Predictions of a model fitted to DFT for known or invented materials (not first-principles results).

Formula	Symmetry	System	Method	Remark	Result
Pt2NbN2	P-3c1, #165	-	ML-DFT-r2SCAN	-	bulk modulus 265 GPa
YGaAl2Se6	C2/c	-	ML-DFT-HSE06	-	predicted band gap 2.19 eV
YV2Al4	I4/mmm	(301) surface	ML-DFT-PBEsol	-	work function 3.92 eV
Ba3In2P4	C2/c, #15	-	ML-DFT-r2SCAN	-	shear modulus 23.1 GPa
a-Hf0.6Ga0.4O1.31N0.33/gallium nitride heterojunction	-	-	ML-r2SCAN with hybrid band edges	a learned potential made the glass; this method failed a lab check	electron barrier 1.23 eV
amorphous As32Hf12Se56	-	-	ML-r2SCAN with HSE06's shift	a learned potential made the glass; this method failed a lab check	predicted Tauc gap 1.60 eV
(010)-oriented Cs4CdPdS4 surface	Ibam, #72	-	ML-r2SCAN+rVV10	-	ionization potential 2.70 eV
ordered In2CuSe3.5S0.5	P-31c, #163	-	ML-DFT-r2SCAN	-	resistivity at 300 K 104 μΩ cm
BaY2S4	Pnma, #62	-	ML-DFT-r2SCAN	-	electronic permittivity by r2SCAN 5.43
scandium/Ga2AsP(110) interface	-	-	ML-DFT-r2SCAN	-	interface energy -3.15 J/m²
Ba5SnRh6O16	C2/c, #15	-	ML-DFT-r2SCAN	-	mean electron mass 4.8 electron masses
(11-20)-oriented TcTi2Ru3 surface	P-3m1, #164	-	ML-DFT-r2SCAN	-	surface energy 2.65 J/m²
CsTi4Ru10Al4P2	I4/mmm	-	ML-DFT-r2SCAN	-	shear modulus 60 GPa
LaSc3Sr8	R3m, #160	-	ML-DFT-r2SCAN	-	predicted band gap 0.00 eV
Hf3RhO6	Cmmm, #65	-	ML-DFT-r2SCAN	-	plasma frequency 2.41 eV
potassium(110) on top of LuRh2(110)	-	-	ML-r2SCAN+rVV10	this method failed a lab check	work of separation 1.25 J/m²